# Estimates from a network trained on simulations for possibly hypothetical materials (not calculations)

Crystal, Space group, Functional, Enthalpy of formation [eV/atom]
La3ZrIn3Pd12Rh5, P-3m1, ML-r2SCAN, -0.64
W7Mo24Ge, Fm-3m, ML-r2SCAN, 0.01
La2H3Sb, Cm, ML-r2SCAN+rVV10, -0.96
Al-V-Os-W compound Al15V2Os18W, Amm2, ML-r2SCAN, -0.45